# A fitted model's guesses for possibly hypothetical materials (not simulated directly)

- Tl(0001) on CaF2(111) (fluorite structure): ML-r²SCAN+rVV10 (remark: this method failed a lab check) work of separation 0.28 J m⁻²
- InP (110)/NbGa3 interface: ML-r²SCAN specific interface energy γ_i 1.08 J m⁻²
- hexagonal PtLa4OSe6 in P6_3mc, platinum–lanthanum anti-site defect pair, charge: 0: ML-r²SCAN energy cost of swapping two nearby atoms 3.33 eV
- triclinic B16H26O2S2 in P-1: ML-r²SCAN+rVV10 electron band mass 4.4 m0
- tetragonal La2CaAs2 in P4/mbm: ML-HSE06 with spin-orbit coupling predicted electronic band gap 0.00 eV
- Ni (111)/single-layer WSi2N4: ML-r²SCAN+rVV10 unrelaxed work of separation W_sep 0.51 J m⁻²
- PtCoO2 (01-12) deposited on FeS2 (100): ML-r²SCAN+rVV10 (remark: this method failed a lab check) work of separation 1.43 J m⁻²
- CsKHgF6 in P3m1, (10-13) surface, from the bulk band edges: ML-HSE06 ionization energy 8.96 eV
- lanthanum titanium aluminum oxide glass (Ti/(La+Ti+Al) = 0.29, Al/(La+Ti+Al) = 0.27): ML-r²SCAN+rVV10 (remark: a learned potential made the glass) formation energy E_f -3.53 eV atom⁻¹
- amorphous Sb60Al40 oxynitride with 21% N: an ML model of a learned potential density 4.53 g/cc
- cubic molybdenum in Im-3m, dilute Bi impurity: ML-r²SCAN heat of solution with respect to the pure elemental solute 2.33 eV
- monoclinic BiFeSe2F2 in C2/c: ML-r²SCAN+U and PBEsol+U high-frequency dielectric constant ε_∞ 12.0